Predictions of a model fitted to DFT for materials that may not exist (not simulated directly)

triclinic C$_8$H$_9$I$_3$O$_2$Te (111) (space group P$\bar{1}$, triclinic); ML-r2SCAN+rVV10; ionization energy 5.52 eV
Ba2Ni3AuSi4 (space group P-4m2); ML-r2SCAN meta-GGA; heat of formation -0.42 eV/atom